Machine-learning estimates, not calculations

| formula | theory | work of separation per unit area [J/m²] |
|---|---|---|
| Ti2AlC(0001)/Cu(100) junction | ML-estimated r²SCAN+rVV10 | 4.38 |